{"compound": "CaMg₃Zn₈", "space_group": "R3m", "method": "ML-r2SCAN", "ħω_p [eV]": 5.52}
{"compound": "amorphous Mg₀.₉Ta₀.₁O₀.₇N₀.₃/In₂AsP heterojunction", "method": "ML-r2SCAN with hybrid band edges", "remark": "a learned potential made the glass; this method failed a lab check", "conduction band discontinuity (insulator relative to the semiconductor) [eV]": 2.02}
{"compound": "BiSc₀.₂₅Ga₀.₇₅O₃/SrSnO₃ heterostructure, coherently strained to (001)-oriented AgNbO₃", "method": "an ML model of a dielectric-dependent hybrid + SOC", "remark": "this method failed a lab check", "conduction-band edge of the second layer above that of the first layer [eV]": -0.37}
{"compound": "amorphous Ta91Si9 oxide", "method": "ML-r2SCAN with HSE06's shift", "remark": "a learned potential made the glass; this method failed a lab check", "estimated Eg (Tauc) [eV]": 4.73}
{"compound": "GeTa₂O₆", "space_group": "P1", "system": "Ge-on-O antisite, at the defect's most favorable μ limit", "method": "ML-r2SCAN+rVV10 with HSE06 band edges", "remark": "further charges may be stable", "defect formation energy with EF halfway between the VBM and CBM [eV]": 2.86}
{"compound": "BaSO₄(001) covered by W(110)", "method": "ML-r2SCAN+rVV10", "remark": "this method failed a lab check", "work of separation W_sep [J/m²]": 0.61}
{"compound": "amorphous B0.8Ba0.2O1.02N0.25 on 4H-SiC", "method": "ML-r2SCAN with hybrid band edges", "remark": "a learned potential made the glass; this method failed a lab check", "conduction band discontinuity (insulator relative to the semiconductor) [eV]": 2.19}
{"compound": "ThZr₂O₆", "space_group": "P3̄1m", "system": "(101̄1) face, from the bulk band edges", "method": "ML-r2SCAN", "valence band maximum below the vacuum level [eV]": 7.25}